Properties predicted by machine learning for possibly hypothetical materials (not first-principles results).

ML-r2SCAN gives non-crystalline 60La2O3·40Bi2O3 (remark: a learned potential made the glass) a static dielectric constant of 23.1.
ML-r2SCAN+rVV10 predicts that amorphous Ge21Te58Se21 (remark: a learned potential made the glass) has a formation energy of 0.00 eV/atom.
ML-r2SCAN predicts that YOsH6 (Ibam) has a hole mass of 2.65 m_e.
ML-r2SCAN+rVV10 gives WSSe monolayer (Se side down)/Cu3Au(111) a unrelaxed work of separation of 0.65 J/m².
ML-r2SCAN and HSE06 predicts that LiPb2IO6 (C2/m, no. 12) has a static dielectric constant of 46.8.
ML-r2SCAN+D3 predicts that non-crystalline Ge42As10Te48 (remark: a learned potential made the glass) has an estimated gap without tail states of 0.96 eV.
ML-r2SCAN with HSE06 band edges predicts that V3Ir/zinc telluride (001) (remark: this method failed a lab check) has an electron barrier of 1.53 eV.
ML-r2SCAN with HSE06 band edges predicts that a native Si interstitial in eulytite (bismuth orthosilicate) (under the most favorable growth conditions for the defect) (remark: further charges may be stable) has a formation energy with Fermi level in mid gap of 4.66 eV.